Learned estimates of DFT results for real and hypothetical materials (not first-principles results).

compound, space group, theory, elastic anisotropy (universal index)
ZnCu7, "Pmmm, No. 47", ML-r²SCAN, 2.03
Sn3NiMn2, "P4/mmm, No. 123", ML-r²SCAN, 0.168
La2Mn2B2N, C2/m, ML-r²SCAN, 0.91
Cu4BaAs3, "P4/mmm, No. 123", ML-r²SCAN, 0.89
Al11In2Ge10B3, R3m, ML-r²SCAN, 0.37
Au7Co, "Fm-3m, No. 225", ML-r²SCAN, 0.81
In2Au2Ba, "Pnma, No. 62", ML-r²SCAN, 0.51
Mn3Th2Si2, "C2/m, No. 12", ML-r²SCAN, 0.52
CrMgTe3, "R-3, No. 148", ML-r²SCAN+rVV10, 0.55
Cu3LaSe4, "I-42m, No. 121", ML-r²SCAN, 0.66
AgPd3Y2Ge4, "P-4m2, No. 115", ML-r²SCAN, 0.42
In4RuRhBa2, "Amm2, No. 38", ML-r²SCAN, 1.26
Cu5Te4, "P4mm, No. 99", ML-r²SCAN, 0.81
Zn2SrBaGe2, "P-3m1, No. 164", ML-r²SCAN, 0.30
Sc2SrS4, "Cmcm, No. 63", ML-r²SCAN, 0.261
Zr2Ga2Si3Pd8O, "Cmmm, No. 65", ML-r²SCAN, 0.31